Estimates, from a fitted model

# ML-estimated band gap [eV]; ML-estimated melting point T_m [kelvins]
Cmcm RbTm0.5La0.5ZnTe3: 1.7 1322
Cs9Bi13S24: 1.3 1052
NaCaO3: 4.3 1116
Li16Ta2ON7.84Br0.16: 3.6 1395
Ba(PrTe2)2: 1.4 1656